Machine-learning estimates for real and hypothetical materials (not simulated directly)

[ML-r2SCAN] orthorhombic Hf3TaC4 (Cmmm): absorptive part ε_2 of the interband dielectric function averaged from 800 to 2500 nm = 6.8
[ML-r2SCAN] trigonal Ba4Ca4LaMg8Sb3 (P-3m1): absorptive part ε_2 of the interband dielectric function averaged from 800 to 2500 nm = 27.3
[ML-r2SCAN] EuMgZnN2 (P3m1): absorptive part ε_2 of the interband dielectric function averaged from 800 to 2500 nm = 4.6
[ML-r2SCAN] rhombohedral Sr4Co2Sn2Pd4Au3 (R-3m): absorptive part ε_2 of the interband dielectric function averaged from 800 to 2500 nm = 33.8
[ML-r2SCAN] tetragonal SrCaMgRh2 (I-4m2): absorptive part ε_2 of the interband dielectric function averaged from 800 to 2500 nm = 27.3
[ML-r2SCAN] Nb6CoN2 (P-62m): absorptive part ε_2 of the interband dielectric function averaged from 800 to 2500 nm = 52.0
[ML-r2SCAN] Hf2As (Pnma): absorptive part ε_2 of the interband dielectric function averaged from 800 to 2500 nm = 30.4
[ML-r2SCAN] monoclinic Zr8GaAgTe2C4 (P2_1/c): absorptive part ε_2 of the interband dielectric function averaged from 800 to 2500 nm = 32.5
[ML-r2SCAN] hexagonal Ru4GaSiC2 (P-6m2): absorptive part ε_2 of the interband dielectric function averaged from 800 to 2500 nm = 24.3
[ML-r2SCAN] trigonal HfCu3V2 (P-3m1): absorptive part ε_2 of the interband dielectric function averaged from 800 to 2500 nm = 41.8
[ML-r2SCAN] La2Pt5Ga5 (Pmmm): absorptive part ε_2 of the interband dielectric function averaged from 800 to 2500 nm = 34.7
[ML-r2SCAN] Au2BiAs (R-3m): absorptive part ε_2 of the interband dielectric function averaged from 800 to 2500 nm = 58.9
[ML-r2SCAN] Ca27Y4Mg9Pt8 (I41/amd): absorptive part ε_2 of the interband dielectric function averaged from 800 to 2500 nm = 37.4
[ML-r2SCAN] cubic Zr3Bi (I-43m): absorptive part ε_2 of the interband dielectric function averaged from 800 to 2500 nm = 44.2
[ML-r2SCAN] orthorhombic MgZnCuGa (Pmmm): absorptive part ε_2 of the interband dielectric function averaged from 800 to 2500 nm = 37.1
[ML-r2SCAN+rVV10] monoclinic CrNb2Se4 (C2/m): absorptive part ε_2 of the interband dielectric function averaged from 800 to 2500 nm = 13.8